amorphous Si0.54B0.22Na0.14Al0.1O1.63
functional: ML-r2SCAN+rVV10
remark: a learned potential made the glass
density ρ: 2.21 g cm⁻³

MgS (P63/mmc), P replacing S
functional: an ML model of the study of a defect (r2SCAN, against HSE06's band edges, with one trapped carrier's self-interaction removed)
remark: further charges may be stable
formation energy of the defect with the Fermi level at mid-gap, under growth conditions that favour it: 0.96 eV

CsKO3Sn2 (R-3m), (0001) surface
functional: ML-r2SCAN
surface formation energy: 0.27 J m⁻²

In0.0625Al0.125Ga0.8125N/aluminum nitride heterojunction on a (0001) Al0.4375Ga0.5625N substrate
functional: ML-HSE06+SOC
remark: this method failed a lab check
ΔE_c (AlN relative to In0.0625Al0.125Ga0.8125N): 1.46 eV